Rough figures, taken from calculations and perturbed at random.

System: the platinum–vacancy pair moving on the niobium sublattice in bcc Nb (Im-3m, No. 229); functional: approximate DFT (r2SCAN); vacancy formation energy (VFE): about 2.74 eV.
System: the indium–vacancy pair moving on the ruthenium sublattice in hcp Ru (P6₃/mmc, No. 194); functional: approximate DFT (r2SCAN); vacancy formation energy (VFE): 2.6 eV.
What does approximate DFT (r2SCAN) give for the vacancy formation energy (VFE) of Mn migration by the vacancy mechanism in Nb (Im-3m, bcc, on Nb's site, paired with a vacancy of Nb)? about 2.88 eV.
Based on approximate DFT (r2SCAN), the vacancy formation energy (VFE) for the gallium–vacancy pair moving on the silver sublattice in fcc Ag (Fm-3m, No. 225) is estimated at 0.93 eV.
If approximate DFT (r2SCAN) is used for the cobalt–vacancy pair moving on the iridium sublattice in fcc Ir (Fm-3m, No. 225), the resulting vacancy formation energy (VFE) is 1.30 eV.
Approximate DFT (r2SCAN) vacancy formation energy (VFE) for Co migration by the vacancy mechanism in Rh (Fm-3m, fcc, on Rh's site, paired with a vacancy of Rh): about 1.6 eV.
Note that the approximate DFT (r2SCAN) vacancy formation energy (VFE) for the tin–vacancy pair moving on the ruthenium sublattice in hcp Ru (P6₃/mmc, No. 194) is 2.88 eV.
The vacancy formation energy (VFE) obtained with approximate DFT (r2SCAN) for the molybdenum–vacancy pair moving on the platinum sublattice in fcc Pt (Fm-3m, No. 225) is 0.70 eV.
Estimated vacancy formation energy (VFE) for the gallium–vacancy pair moving on the gold sublattice in fcc Au (Fm-3m, No. 225) (approximate DFT (r2SCAN)): 0.39 eV.
Q: What is the approximate DFT (r2SCAN) vacancy formation energy (VFE) for Cr migration by the vacancy mechanism in Cu (Fm-3m, fcc, on Cu's site, paired with a vacancy of Cu)? A: about 1.15 eV.
Within approximate DFT (r2SCAN), the vacancy formation energy (VFE) for the tin–vacancy pair moving on the niobium sublattice in bcc Nb (Im-3m, No. 229) comes to about 3.01 eV.
The approximate DFT (r2SCAN) functional places the vacancy formation energy (VFE) for Ni migration by the vacancy mechanism in Au (Fm-3m, fcc, on Au's site, paired with a vacancy of Au) (remark: 2 of the search's elastic bands or relaxations gave no result, which could hide a lower path) at about 0.46 eV.
